Ag3 S2 Ta1 Te2(10-11) slab [R-3m] by ML-r2SCAN+rVV10 -> surface energy σ 0.39 J/m²
Ir9 La1 Zr2(10-11) slab [R-3m] by ML-DFT (r2SCAN) -> surface energy σ 2.20 J/m²
NaSrBr3 [Pnma], (021) surface by ML-DFT (r2SCAN) -> surface energy σ 0.25 J/m²
Ba9 C48 Ga8(10-11) slab [P-6m2] by ML-r2SCAN+rVV10 -> surface energy σ 1.20 J/m²
Mg3 Ni1 Sb1(0001) slab [P-3m1] by ML-r2SCAN+rVV10 -> surface energy σ 0.54 J/m²
Al3 Ga1 P4(101) slab [I-42m] by ML-DFT (r2SCAN) -> surface energy σ 1.26 J/m²
Cd1 S2(100) slab [Pa-3] by ML-DFT (r2SCAN) -> surface energy σ 0.34 J/m²
Au1 Br6 Sc1 Si2(100) slab [Pa-3] by ML-DFT (r2SCAN) -> surface energy σ 0.06 J/m²
Al1 La1 Se1 Te1(11-20) slab [R3m] by ML-DFT (r2SCAN) -> surface energy σ 0.49 J/m²
Hf2 O7 Sr3(010) slab [Ccce] by ML-DFT (r2SCAN) -> surface energy σ 0.85 J/m²
BaBeF4 [I41/amd], (100) surface by ML-DFT (r2SCAN) -> surface energy σ 0.36 J/m²
Hf2 N3 Na1(001) slab [Fddd] by ML-DFT (r2SCAN) -> surface energy σ 1.25 J/m²
LaScS2 [R3m], (11-20) surface by ML-r2SCAN+D4 -> surface energy σ 1.02 J/m²
Gd1 O4 Ta1(11-1) slab [C2/c] by ML-DFT (r2SCAN) -> surface energy σ 1.27 J/m²
Lu2Sc9GeSe3S5 [P-62m], (11-20) surface by ML-DFT (r2SCAN) -> surface energy σ 1.06 J/m²
Sc1 Tc1 Zn4(310) slab [I4/mcm] by ML-DFT (r2SCAN) -> surface energy σ 1.48 J/m²
Ga1 Y1 Zr2(110) slab [Pnma] by ML-DFT (r2SCAN) -> surface energy σ 1.44 J/m²
Ti4TaC4 [I4/m], (100) surface by ML-r2SCAN+rVV10 -> surface energy σ 2.74 J/m²
Hf1 Mo7(10-1) slab [C2/m] by ML-DFT (r2SCAN) -> surface energy σ 3.10 J/m²
MgTaN2 [Ama2], (131) surface by ML-DFT (r2SCAN) -> surface energy σ 1.73 J/m²
Bi1 Sb15 Te16(310) slab [Im-3m] by ML-DFT (r2SCAN) -> surface energy σ 0.18 J/m²
SrTiGe2O7 [C2], (20-3) surface by ML-DFT (r2SCAN) -> surface energy σ 1.14 J/m²
AgCuPtS2 [I4/mmm], (110) surface by ML-r2SCAN+rVV10 -> surface energy σ 0.64 J/m²
Lu2SnN [P63/mmc], (11-20) surface by ML-DFT (r2SCAN) -> surface energy σ 1.35 J/m²